stack of two TiZrSe$_{4}$ monolayers; ML-r²SCAN+rVV10 (remark: this method failed a lab check); work of separation W$_{sep}$ 0.308 J m-2
bilayer FeO(OH); ML-r²SCAN+rVV10 (remark: this method failed a lab check); work of separation W$_{sep}$ 0.912 J m-2